# ML estimates (not simulated directly)

Ia-3 Mg3P2(110) on Pbcm CaNb2O4(010)
functional: ML-r2SCAN+rVV10
remark: this method failed a lab check
work of separation: 1.24 J/m²

K5Sn3Se8 (space group P-3)
functional: ML-r2SCAN+rVV10
estimated band gap: 1.57 eV

Ga1 In2 P3 (space group I-4m2)
functional: ML-HSE
electronic permittivity: 9.1

C30H40As2O2S4 (space group P-1)
functional: ML-r2SCAN+rVV10
formation energy: -0.10 eV per atom

crystalline HfNbN2 on an amorphous ZrO2 substrate
functional: ML-r²SCAN
remark: a learned potential made the glass; this method failed a lab check
effective work function: 3.82 eV

Fm-3m TaC(100) on I-43m Li3NbO4(110)
functional: ML-r2SCAN+rVV10
remark: this method failed a lab check
work of separation: 0.95 J/m²

tantalum metal (space group R-3m), V in dilute solid solution
functional: ML-r2SCAN+rVV10
heat of solution from its element: 0.36 eV

Be3 Cd1 Hg1 Mg3 Se8 (space group I-42m)
functional: ML-r2SCAN+rVV10
mean lattice thermal conductivity with one isotope of each element at 300 K by the Boltzmann equation in r2SCAN: 3.8 W/(m K)

non-crystalline GeOxNy (N/(N+O) = 0.2)
functional: ML-r²SCAN
remark: a learned potential made the glass
formation energy: -1.74 eV/atom

Pb(111) contact to monolayer α-In2Se3 (octahedral In down)
functional: ML-r2SCAN+rVV10
unrelaxed work of separation: 0.52 J/m²

kagome-staircase manganese orthovanadate
functional: ML-r2SCAN+U
hole mass: 4.0 m_e

non-crystalline Si0.81N0.19 (3.450 g/cc)
functional: ML-r2SCAN+rVV10
remark: a learned potential made the glass
Young's modulus: 233 GPa